Compound; Space group; Theory; Vibrational free energy F_vib at T = 50 K [meV atom⁻¹]
SrZrSi₂O₇; Cmcm, orthorhombic; ML-DFT-r2SCAN; 84.3